According to ML-r²SCAN, the tin ruthenium lead selenide Sn3Ru4Pb9Se32 (Immm, orthorhombic) has an average sound speed v_avg of 2.0 km/s.
At the ML-r²SCAN+rVV10 level, C10H12Mo2O4Zn (P2/c, monoclinic) shows an average sound speed v_avg of 2.0 km/s.
According to ML-r²SCAN+U, CoSb2O6 (Pbcn, orthorhombic) has an average sound speed v_avg of 3.9 km/s.
According to ML-r²SCAN, Ca7AlCr3Ga9Si3 (Cmcm, orthorhombic) has an average sound speed v_avg of 3.6 km/s.
At the ML-r²SCAN level, the strontium manganese nickel arsenide Sr2MnNi3As4 (P-4m2, tetragonal) shows an average sound speed v_avg of 3.1 km/s.
According to ML-r²SCAN, the V-Ga-Al compound V2Ga3Al4 (C2/m, monoclinic) has an average sound speed v_avg of 4.2 km/s.
At the ML-r²SCAN level, the Ag-Zn compound Ag2Zn5 (R-3m, rhombohedral) shows an average sound speed v_avg of 2.0 km/s.
At the ML-r²SCAN level, the Mn-Al-Zn compound MnAlZn5 (P4/mmm, tetragonal) shows an average sound speed v_avg of 2.8 km/s.
At the ML-r²SCAN level, ordered CuIn0.5Ga0.5S2 (I-42m, tetragonal) shows an average sound speed v_avg of 2.9 km/s.
At the ML-r²SCAN level, ZrGa3FeAg3Sn11 (P4/mmm) shows an average sound speed v_avg of 1.8 km/s.
At the ML-r²SCAN+rVV10 level, the beryllium titanium telluride Be2TiTe3 (P2_1/m, monoclinic) shows an average sound speed v_avg of 2.2 km/s.
According to ML-r²SCAN+U, the yttrium nickel tin fluoride Y8Ni3SnF32 (C2/m, monoclinic) has an average sound speed v_avg of 3.4 km/s.
According to ML-r²SCAN+rVV10, NTe (P-3m1, trigonal) has an average sound speed v_avg of 1.6 km/s.
According to ML-r²SCAN, the Ba-Cu-Ag compound Ba6CuAg (P-31c, trigonal) has an average sound speed v_avg of 1.4 km/s.
At the ML-r²SCAN level, Sr8Hf3ZnSb8 (Imm2) shows an average sound speed v_avg of 2.3 km/s.
At the ML-r²SCAN level, Mg21Al2Ag4Bi3Sb6 (F-43m, cubic) shows an average sound speed v_avg of 2.4 km/s.
According to ML-r²SCAN, Mg2PbSiP4 (I-4, tetragonal) has an average sound speed v_avg of 3.3 km/s.
According to ML-r²SCAN, the yttrium nickel germanide Y3Ni6Ge2 (Im-3m, cubic) has an average sound speed v_avg of 3.3 km/s.
According to ML-r²SCAN, Ta2CoC (R3m) has an average sound speed v_avg of 3.1 km/s.
At the ML-r²SCAN+rVV10 level, Y4N2Te2S (I-42m, tetragonal) shows an average sound speed v_avg of 2.9 km/s.
According to ML-r²SCAN+U, AlB3Mo2O12 (P2/c, monoclinic) has an average sound speed v_avg of 4.1 km/s.
At the ML-r²SCAN level, SrMn2Si2O (P4/mmm) shows an average sound speed v_avg of 4.1 km/s.
According to ML-r²SCAN, the yttrium manganese silver carbide Y2MnAgC (P4/mmm, tetragonal) has an average sound speed v_avg of 3.5 km/s.
According to ML-r²SCAN, the Ti-La-Pd compound Ti6La5Pd (Immm, orthorhombic) has an average sound speed v_avg of 2.1 km/s.
At the ML-r²SCAN level, the Ag-Au-Zn compound Ag5Au4Zn4 (I4/m, tetragonal) shows an average sound speed v_avg of 1.5 km/s.
According to ML-r²SCAN, the palladium bismuth selenide Pd5BiSe (P4/mmm, tetragonal) has an average sound speed v_avg of 1.6 km/s.
At the ML-r²SCAN level, the yttrium silicide YSi2 (Pnma, orthorhombic) shows an average sound speed v_avg of 3.6 km/s.
According to ML-r²SCAN, the Ir-Pd-Pt compound IrPd4Pt5 (P4/mmm, tetragonal) has an average sound speed v_avg of 2.3 km/s.
At the ML-r²SCAN+rVV10 level, MnSb2Te4 (C2/m, monoclinic) shows an average sound speed v_avg of 1.6 km/s.
According to ML-r²SCAN, Ca3LaCo8 (R3m) has an average sound speed v_avg of 2.1 km/s.
At the ML-r²SCAN level, the Y-Cu-Ga compound YCu6Ga4 (P-6m2, hexagonal) shows an average sound speed v_avg of 2.7 km/s.
At the ML-r²SCAN level, the La-Ga compound La3Ga4 (R-3, rhombohedral) shows an average sound speed v_avg of 2.0 km/s.